Approximate values from a learned model for possibly hypothetical materials:

hexagonal MgS (magnesium monosulfide) [P6_3mc], S on the Mg site | ML-r2SCAN with HSE06 band edges (remark: further charges may be stable) | (0/1−) acceptor level above the valence band 2.5 eV
monoclinic Cd2MgUO6 [P2_1/c], (010)-oriented surface | ML-DFT (r2SCAN) | ionisation energy 6.3 eV
Zr29S71 glass | ML-r2SCAN with HSE06's shift (remark: a learned potential made the glass; this method failed a lab check) | predicted Tauc gap energy ET 2.4 eV
cubic Ir (iridium) [Fm-3m], single tellurium impurity atom | ML-DFT (r2SCAN) | solution energy relative to the elemental solute 2.6 eV